Task: estimate the ML-r2SCAN+rVV10 result for the Rb₂S₃(010)/RhTe(101̄0) interface (remark: this method failed a lab check).
Answer: interface separation energy 0.47 J/m2

Task: estimate the ML-r2SCAN+rVV10 result for C2/m MgV2O6(001) on Ia-3 La2O3(110) (remark: this method failed a lab check).
Answer: interface separation energy 1.19 J/m2

Task: estimate the ML-r2SCAN+rVV10 result for the hexagonal GaN(101̄0)/PbSe(100) interface (remark: this method failed a lab check).
Answer: interface separation energy 0.91 J/m2

Q: What does ML-r2SCAN+rVV10 give for the ZrSi₂(010)/SnSe(100) (Pnma) interface, coincidence cell 2 (remark: this method failed a lab check)?
A: The interface separation energy is 1.50 J/m2.

Task: estimate the ML-r2SCAN+rVV10 result for the SrMg(100)/Ge(111) interface (remark: this method failed a lab check).
Answer: interface separation energy 2.15 J/m2

Q: What does ML-r2SCAN+rVV10 give for the AlF₃(011̄2)/La₃TaO₇(001) interface (remark: this method failed a lab check)?
A: The interface separation energy is 1.26 J/m2.

Task: estimate the ML-r2SCAN+rVV10 result for P63/mcm Ti5Si3(0001) on Fm-3m TaN(100) (remark: this method failed a lab check).
Answer: interface separation energy 3.12 J/m2

Task: estimate the ML-r2SCAN+rVV10 result for the Ag₂F(011̄1)/Sc₂Si₂O₇(110) interface (remark: this method failed a lab check).
Answer: interface separation energy 1.00 J/m2

Task: estimate the ML-r2SCAN+rVV10 result for I4/mmm Ca4P2O(110) on I-42d AgAlSe2(110) (remark: this method failed a lab check).
Answer: interface separation energy 0.97 J/m2

Task: estimate the ML-r2SCAN+rVV10 result for the Ti₉Se₂(010)/CoSi(100) interface, coincidence cell 2 (remark: this method failed a lab check).
Answer: interface separation energy 2.80 J/m2

Q: What does ML-r2SCAN+rVV10 give for the TaNi₂(001)/Ca₃VN₃(100) interface (remark: this method failed a lab check)?
A: The interface separation energy is 1.86 J/m2.

Q: What does ML-r2SCAN+rVV10 give for the Na(110)/Zr₃Te(101) interface (remark: this method failed a lab check)?
A: The interface separation energy is 1.00 J/m2.

Task: estimate the ML-r2SCAN+rVV10 result for Fm-3m VN(100) on 4H SiC(11-20) (remark: this method failed a lab check).
Answer: interface separation energy 2.56 J/m2

Task: estimate the ML-r2SCAN+rVV10 result for F-43m AlP(110) on Pm-3m RbGeI3(110) (remark: this method failed a lab check).
Answer: interface separation energy 0.44 J/m2

Task: estimate the ML-r2SCAN+rVV10 result for the SrGd₂O₄(001)/InAs(110) interface (remark: this method failed a lab check).
Answer: interface separation energy 0.67 J/m2

Task: estimate the ML-r2SCAN+rVV10 result for the Bi₂TeO₅(100)/Na₃OCl(100) interface (remark: this method failed a lab check).
Answer: interface separation energy 1.03 J/m2

Task: estimate the ML-r2SCAN+rVV10 result for P63/mmc Nb4AlC3(0001) on Fm-3m PbS(100) (remark: this method failed a lab check).
Answer: interface separation energy 2.68 J/m2

Task: estimate the ML-r2SCAN+rVV10 result for Pm-3m PbTiO3(110) on Cmc21 BaMgF4(010) (remark: this method failed a lab check).
Answer: interface separation energy 0.84 J/m2

Task: estimate the ML-r2SCAN+rVV10 result for the LaCu₂(101̄1)/CaZrO₃(001) interface (remark: this method failed a lab check).
Answer: interface separation energy 1.45 J/m2

Q: What does ML-r2SCAN+rVV10 give for the RbTbSe₂(101̄4)/SnTe(100) interface (remark: this method failed a lab check)?
A: The interface separation energy is 0.56 J/m2.

Q: What does ML-r2SCAN+rVV10 give for I4/mmm Sr4P2O(001) on Fm-3m BaO(100) (remark: this method failed a lab check)?
A: The interface separation energy is 0.67 J/m2.

Task: estimate the ML-r2SCAN+rVV10 result for the bcc W(111)/CoSn₂(100) interface (remark: this method failed a lab check).
Answer: interface separation energy 3.29 J/m2

Q: What does ML-r2SCAN+rVV10 give for the Ag₃Sn(001)/Zr₅Al₃C(101̄0) interface (remark: this method failed a lab check)?
A: The interface separation energy is 2.32 J/m2.

Q: What does ML-r2SCAN+rVV10 give for the Al₄CO₄(010)/NiB(111) interface (remark: this method failed a lab check)?
A: The interface separation energy is 1.39 J/m2.